Estimated by a model fitted to DFT

monoclinic HfO2, nearest-neighbor pair of a Hf interstitial and substitutional Lu on the Hf sublattice by ML-estimated HSE06 => binding energy for Lu_Hf(-1) + Hf_i(+2) → Lu_Hf–Hf_i(+1) 0.79 eV